Estimated by a model fitted to DFT

ML-predicted r2SCAN+rVV10 predicts that the Zr-terminated SrZrO3(101)/Pb(001) interface (remark: this method failed a lab check: a work of adhesion's change between two substrates) has a work of separation of 0.6 J/m².

ML-predicted r2SCAN+rVV10 predicts that Ti2GaC(0001) on a Ho(10-11) substrate has a work of separation of 3.2 J/m².

ML-predicted r2SCAN+rVV10 predicts that I4/m Ti5Te4(110) on P4/nmm LaOCl(001) (remark: this method failed a lab check: work of separation) has a work of separation of 0.3 J/m².

ML-predicted r2SCAN+rVV10 gives Ir3Ge7(110) on a Sr3SnO(100) substrate a work of separation of 1.7 J/m².

ML-predicted r2SCAN+rVV10 gives I-43d Y2C3(110) on P21/m TaSe3(001) a work of separation of 2.2 J/m².

ML-predicted r2SCAN+rVV10 gives Pnma Nb2C(100) on Fm-3m ScSb(100) a work of separation of 2.2 J/m².

ML-predicted r2SCAN+rVV10 gives PdSi(011) on a LaZn(110) substrate a work of separation of 2.6 J/m².

ML-predicted r2SCAN+rVV10 predicts that the NbN(110)/Be(0001) interface (remark: this method has passed no lab check, and failed one on pairs that react) has a work of separation of 3 J/m².

ML-predicted r2SCAN+rVV10 predicts that Co2MnGa(110) on an Y2BiO2(103) substrate has a work of separation of 1.8 J/m².

ML-predicted r2SCAN+rVV10 predicts that the Li2O(110)/Ce(001) interface (remark: this method failed a lab check: a work of adhesion's change between two substrates) has a work of separation of 1.2 J/m².

ML-predicted r2SCAN+rVV10 gives BaZrN2(001) on a GaO2H(100) substrate a work of separation of 0.7 J/m².

ML-predicted r2SCAN+rVV10 predicts that ZnTe(111)A on a CaAgAs(10-10) substrate has a work of separation of 1 J/m².

ML-predicted r2SCAN+rVV10 gives P-3m1 Ti2O(0001) on Fm-3m Co2FeAl(111) a work of separation of 5.5 J/m².

ML-predicted r2SCAN+rVV10 gives Pt(111) on a wurtzite CuI(10-10) substrate (remark: this method failed a lab check: work of separation) a work of separation of 1.5 J/m².

ML-predicted r2SCAN+rVV10 predicts that Cmcm HfSi2(010) on I-4 Cu2ZnGeTe4(001) (remark: this method failed a lab check: work of separation) has a work of separation of 2.1 J/m².

ML-predicted r2SCAN+rVV10 predicts that cubic PbTiO3(100) on a Sr3Ti2O7(001) substrate has a work of separation of 2.8 J/m².

ML-predicted r2SCAN+rVV10 predicts that PbSe(100) on a KMgF3(100) substrate has a work of separation of 0.4 J/m².

ML-predicted r2SCAN+rVV10 gives Cmcm CaPtO3(110) on Fd-3m C(110) a work of separation of 2.8 J/m².

ML-predicted r2SCAN+rVV10 predicts that Ti2C(100) on a bcc W(100) substrate has a work of separation of 6.5 J/m².

ML-predicted r2SCAN+rVV10 predicts that Cu6Sn5(001) on a Pd4Se(110) substrate has a work of separation of 3.2 J/m².

ML-predicted r2SCAN+rVV10 predicts that LaPd3(110) on a fcc Co(111) substrate has a work of separation of 3 J/m².

ML-predicted r2SCAN+rVV10 gives Cmcm YSi(001) on Fm-3m ScS(100) a work of separation of 1 J/m².

ML-predicted r2SCAN+rVV10 predicts that Mo2B(001) on a Ti2AlC(0001) substrate has a work of separation of 5 J/m².

ML-predicted r2SCAN+rVV10 predicts that the TiSi(210)/Li(110) interface (remark: this method has passed no lab check, and failed one on pairs that react) has a work of separation of 1.8 J/m².

ML-predicted r2SCAN+rVV10 predicts that Hf3Ge2(110) on a NbAs(001) substrate has a work of separation of 4.5 J/m².

ML-predicted r2SCAN+rVV10 gives Fe3C(110) on a FeAs2(010) substrate (remark: this method failed a lab check: work of separation) a work of separation of 2.1 J/m².

ML-predicted r2SCAN+rVV10 predicts that HfB12(111) on a TbZn(100) substrate has a work of separation of 4.4 J/m².

ML-predicted r2SCAN+rVV10 gives CuAu(001) on a hexagonal GaN(0001)A substrate (remark: this method failed a lab check: work of separation) a work of separation of 2.8 J/m².

ML-predicted r2SCAN+rVV10 predicts that Ta2AlC(0001) on a CrO2(101) substrate has a work of separation of 4.3 J/m².

ML-predicted r2SCAN+rVV10 gives Cmcm HfSi2(021) on Pm-3m MgAu(111) a work of separation of 2 J/m².

ML-predicted r2SCAN+rVV10 predicts that Mo2N(001) on a Ca(110) substrate has a work of separation of 1.8 J/m².

ML-predicted r2SCAN+rVV10 predicts that SrGa4(103) on a Ta3B2(111) substrate has a work of separation of 2.8 J/m².